{"formula": "amorphous Zn39Sn25Al23In13 oxide", "xc": "ML-r2SCAN+rVV10", "remark": "a learned potential made the glass", "formation energy per atom [eV per atom]": -2.0}
{"formula": "Im-3m Na (110) contact on Ia-3 Lu2O3 (110)", "xc": "ML-r2SCAN+rVV10 with HSE06 band edges", "remark": "this method failed a lab check", "Schottky barrier height for electrons [eV]": 1.4}
{"formula": "amorphous Si17.8Al14.5Y4.8O59N3.8", "xc": "ML-HSE", "remark": "a learned potential made the glass", "estimated electronic gap counting tail states [eV]": 5.1}
{"formula": "Ca6SiN2Se (120)", "sg": "Pmn2_1", "xc": "ML-r²SCAN", "surface energy per unit area [J/m2]": 0.8}